Estimated by a model fitted to DFT

Pm-3n Nb3Pt(100) on I222 Ag2BaSnSe4(001) | ML-estimated r2SCAN+rVV10 (remark: this method failed a lab check: work of separation) | work of separation: 2.6 J/m²
P6<sub>3</sub>mc ZnO(0001)B on Pnma LaInO<sub>3</sub>(110) | ML-estimated r2SCAN+rVV10 | work of separation: 1.5 J/m²
I4/mmm In(110) on P-3m1 SnSe2(0001) | ML-estimated r2SCAN+rVV10 (remark: this method failed a lab check: work of separation) | work of separation: 1.2 J/m²
Pm-3m VIr3(111) on P63/mmc La(0001) | ML-estimated r2SCAN+rVV10 | work of separation: 3.8 J/m²
I4/mcm Ta<sub>2</sub>B(211) on Cmcm TaB(001) | ML-estimated r2SCAN+rVV10 | work of separation: 5.4 J/m²
Fm-3m DyH<sub>2</sub>(111) on Cmcm Pd<sub>3</sub>S(110) | ML-estimated r2SCAN+rVV10 | work of separation: 2.8 J/m²
Pm-3m CoAl(110) on Pm-3m FeNi3(100) | ML-estimated r2SCAN+rVV10 | work of separation: 4.5 J/m²
Cmcm FeAl<sub>6</sub>(111) on Pnma TiSi(001) | ML-estimated r2SCAN+rVV10 | work of separation: 2.4 J/m²
Pbcn W<sub>2</sub>C(010) on Im-3m Fe(110) | ML-estimated r2SCAN+rVV10 | work of separation: 4.8 J/m²
P-6m2 TaN(10-11) on I4/mcm CuAl<sub>2</sub>(110) | ML-estimated r2SCAN+rVV10 | work of separation: 3.3 J/m²
Pna21 LiB3O5(210) on R-3 CaPdF6(01-12) | ML-estimated r2SCAN+rVV10 | work of separation: 0.6 J/m²
I-42m V3S(101) on P4/mmm FePt(101) | ML-estimated r2SCAN+rVV10 | work of separation: 3.7 J/m²
Pm-3m HoRh(111) on P-3m1 PtTe<sub>2</sub>(0001) | ML-estimated r2SCAN+rVV10 | work of separation: 2 J/m²
Fm-3m Co<sub>2</sub>FeAl(110) on Fm-3m MgO(100) | ML-estimated r2SCAN+rVV10 (remark: this method failed a lab check: work of separation) | work of separation: 0.8 J/m²
R-3m TlSbTe<sub>2</sub>(10-14) on Amm2 La<sub>4</sub>O<sub>4</sub>Se<sub>3</sub>(110) | ML-estimated r2SCAN+rVV10 | work of separation: 0.8 J/m²
P4/mmm CuAu(110) on I4/mmm Ca4As2O(001) | ML-estimated r2SCAN+rVV10 (remark: this method failed a lab check: work of separation) | work of separation: 1.3 J/m²
P6<sub>3</sub>/mmc PdTe(10-10) on C2/m Ga<sub>2</sub>O<sub>3</sub>(100) | ML-estimated r2SCAN+rVV10 (remark: this method failed a lab check: work of separation) | work of separation: 0.3 J/m²
P6<sub>3</sub>/mmc Ti<sub>2</sub>AlC(0001) on P2<sub>1</sub>/m TaSe<sub>3</sub>(10-1) | ML-estimated r2SCAN+rVV10 | work of separation: 2.7 J/m²
Im-3m Ra(110) on P4/nmm LaCuOSe(102) | ML-estimated r2SCAN+rVV10 (remark: this method failed a lab check: work of separation) | work of separation: 0.8 J/m²
I4/mcm Zr<sub>2</sub>Si(101) on Fm-3m TbAs(100) | ML-estimated r2SCAN+rVV10 | work of separation: 1.9 J/m²
Pnma Sr<sub>2</sub>Si(100) on C2/c Al<sub>2</sub>Ge<sub>2</sub>O<sub>7</sub>(11-1) | ML-estimated r2SCAN+rVV10 | work of separation: 1.5 J/m²
Pm-3n V<sub>3</sub>Ge(100) on I4/mcm Ni<sub>2</sub>B(101) | ML-estimated r2SCAN+rVV10 | work of separation: 4.3 J/m²
P4/mmm PdHg(101) on Fm-3m Li2S(111) | ML-estimated r2SCAN+rVV10 (remark: this method failed a lab check: work of separation) | work of separation: 0.6 J/m²
Fm-3m Li<sub>2</sub>Te(110) on R-3m KLaTe<sub>2</sub>(10-14) | ML-estimated r2SCAN+rVV10 | work of separation: 0.5 J/m²
Fm-3m Co<sub>2</sub>FeAl(111) on Pnma NiSi(001) | ML-estimated r2SCAN+rVV10 | work of separation: 4.4 J/m²
P4<sub>2</sub>/mnm IrO<sub>2</sub>(100) on R-3c GaBO<sub>3</sub>(10-11) | ML-estimated r2SCAN+rVV10 (remark: this method failed a lab check: work of separation) | work of separation: 1.3 J/m²
Pm-3m YbPd(111) on Fd-3m LaRh<sub>2</sub>(111) | ML-estimated r2SCAN+rVV10 | work of separation: 2.8 J/m²
I4/mcm Ta<sub>5</sub>Ge<sub>3</sub>(110) on Fddd TiGe<sub>2</sub>(010) | ML-estimated r2SCAN+rVV10 | work of separation: 3.4 J/m²
P63/mmc Os(10-10) on Fm-3m K2Se(110) | ML-estimated r2SCAN+rVV10 (remark: this method failed a lab check: work of separation) | work of separation: 1.2 J/m²
Pm-3m TiRu(110) on Cmc21 Ge2ON2(110) | ML-estimated r2SCAN+rVV10 (remark: this method failed a lab check: work of separation) | work of separation: 3 J/m²
Pbcn Mo<sub>2</sub>C(010) on P6/mmm MgB<sub>2</sub>(0001) | ML-estimated r2SCAN+rVV10 | work of separation: 5.3 J/m²
P6<sub>3</sub>/mmc Ti(0001) on I4<sub>1</sub>/a CaZnF<sub>4</sub>(112) | ML-estimated r2SCAN+rVV10 (remark: this method failed a lab check: work of separation) | work of separation: 2.2 J/m²